Estimated by a model fitted to DFT

Crystal	Theory	Remark	Work of separation (WoS) [J/m²]
andalusite-type Al2SiO5(001)–Ir(111) interface	estimated r²SCAN+rVV10	this method failed a lab check: a work of adhesion's change between two substrates	1.11